a film of PrHg(110) (Pm-3m) on Bi₂GeTe₄(0001) (R-3m) was studied in ML-r2SCAN+rVV10 with HSE06 band edges (remark: this method failed a lab check; 4f levels left out), where its ΦBn equals -0.41 eV.

Within ML-r2SCAN+rVV10 with HSE06 band edges, a film of VB₂(10-12) (P6/mmm) on LaGaO₃(110) (Pnma) (remark: this method failed a lab check) is found to have a ΦBn of 1.96 eV.

Within ML-r2SCAN+rVV10 with HSE06 band edges, a film of Ca(111) (Fm-3m) on CaO₂(001) (I4/mmm) (remark: this method failed a lab check) is found to have a ΦBn of 1.73 eV.

a film of CoSi(110) (P2₁3) on K₃P(0001) (P6₃/mmc) was studied in ML-r2SCAN+rVV10 with HSE06 band edges (remark: this method failed a lab check), where its ΦBn equals 0.32 eV.

Within ML-r2SCAN+rVV10 with HSE06 band edges, a film of VNi₃(101) (I4/mmm) on AlSb(110) (F-43m), lattice match 3 (remark: this method failed a lab check) is found to have a ΦBn of 0.93 eV.

Within ML-r2SCAN+rVV10 with HSE06 band edges, a film of PrHg(110) (Pm-3m) on Y₃TaO₇(010) (C222₁) (remark: this method failed a lab check; 4f levels left out) is found to have a ΦBn of 0.63 eV.

Within ML-r2SCAN+rVV10 with HSE06 band edges, a film of Ta₂C(0001) (P-3m1) on MgIn₂S₄(100) (Fd-3m) (remark: this method failed a lab check) is found to have a ΦBn of 0.43 eV.

Within ML-r2SCAN+rVV10 with HSE06 band edges, a film of Hf(10-11) (P6₃/mmc) on Cu₃AsS₄(110) (Pmn2₁) (remark: this method failed a lab check) is found to have a ΦBn of 0.36 eV.

Within ML-r2SCAN+rVV10 with HSE06 band edges, a film of ZrW₂(110) (Fd-3m) on SrNiF₆(11-20) (R-3m) (remark: this method failed a lab check) is found to have a ΦBn of 0.46 eV.

Within ML-r2SCAN+rVV10 with HSE06 band edges, a film of Co₂MnSi(110) (Fm-3m) on BN(110) (F-43m) (remark: this method failed a lab check) is found to have a ΦBn of 3.04 eV.

a film of TiSe(10-10) (P6₃/mmc) on GeAsSe(001) (Pnna) was studied in ML-r2SCAN+rVV10 with HSE06 band edges (remark: this method failed a lab check), where its ΦBn equals 0.64 eV.

Within ML-r2SCAN+rVV10 with HSE06 band edges, a film of V₃B₂(100) (P4/mbm) on CaSnO₃(0001) (R-3) (remark: this method failed a lab check) is found to have a ΦBn of -0.15 eV.